Surrogate-model predictions

SiC, N on the C site paired with a C vacancy, q = +1, 4H by surrogate r2SCAN → migration barrier 4.03 eV
C (Fd-3m), +2 state of Be atom at an interstitial site, diamond-cubic by ML-r2SCAN → activation energy for migration 1.12 eV